Output of a DFT surrogate for possibly hypothetical materials:

[ML-r2SCAN] Ca7ZrZn4Sb16Pt2 (P4/mmm, #123): interband part of Im ε(ω) at a photon energy of 0.5 eV = 71
[ML-r2SCAN] YIrPtGe2 (P4/nmm): speed of sound (transverse waves) = 2.12 km/s
[ML-r2SCAN] Er2RuAl7 (P-4m2, #115): interband part of Im ε(ω) at a photon energy of 3 eV = 17.6
[ML-r2SCAN] Tb2MgIr2 (C2/c, #15) (remark: 4f moments left out): spin polarization P at the Fermi energy = 2 %
[ML-r2SCAN] Hf3Mg11Sc6Ag10 (P4/mmm, #123): √⟨v_F²⟩ = 3.51 ×10⁵ m/s
[ML-r2SCAN with HSE06 band edges] AgGaCr4S8 (F-43m), S vacancy (remark: further charges may be stable): E_c − ε(-/0) = 0.24 eV
[ML-r2SCAN] Rh2Pt (I4/mmm, #139): elastic stiffness constant C66 = 114.3 GPa
[ML-r2SCAN] ScCuAu2Si2 (P-6m2): product of resistivity and mean free path = 18.2 ×10⁻¹⁶ Ω m²
[ML-r2SCAN] YRh5Sb2 (P63/mmc): 550 nm reflectance = 59.2 %
[ML-r2SCAN with HSE06 band edges] SrHfN2 (R-3m, #166), interstitial hydrogen (remark: further charges may be stable): E_c − ε(0/+) = 0.00 eV
[ML-rev-vdW-DF2] Na2Gd8Y6ZnSe3S12 (C2): electronic DOS g(E_F) = 0.373 per eV per atom
[ML-r2SCAN shifted to the HSE06 gap] Mg3SbF3 (Pm-3m): static refractive index n(0) = 2.18